Machine-learning estimates, not calculations

At the ML-r2SCAN+rVV10 level, Nb3Au(110) deposited on lanthanum zirconate (110) (remark: this method failed a lab check: work of separation) shows a separation work of 1.6 J/m^2. At the ML-r2SCAN+rVV10 level, dimolybdenum nitride (001) deposited on TmTl(100) shows a separation work of 3 J/m^2. According to ML-r2SCAN+rVV10, NiMnSb(110) deposited on PaIr3(111) has a separation work of 3.3 J/m^2. According to ML-r2SCAN+rVV10, P63/mcm Ti5Si3(10-10) on Fd-3m LaRu2(100) has a separation work of 4 J/m^2. At the ML-r2SCAN+rVV10 level, NdPt2(110) deposited on lithium(110) shows a separation work of 2.4 J/m^2. According to ML-r2SCAN+rVV10, Im-3m Nb(111) on P-6m2 WC(10-10) has a separation work of 4.7 J/m^2. At the ML-r2SCAN+rVV10 level, a rhenium(0001)/rutile-type germanium dioxide (101) stack (remark: this method failed a lab check: a work of adhesion's change between two substrates) shows an ideal work of separation (W_sep) of 2.2 J/m^2. At the ML-r2SCAN+rVV10 level, tetragonal molybdenum dioxide (001) deposited on NaTlO2(10-14) (remark: this method failed a lab check: work of separation) shows a separation work of 2.5 J/m^2.